Approximate values from a learned model (not simulated directly)

amorphous As89Al11 oxynitride with 37% N | ML-r²SCAN (remark: a learned potential made the glass) | energy of formation per atom -1.3 eV atom⁻¹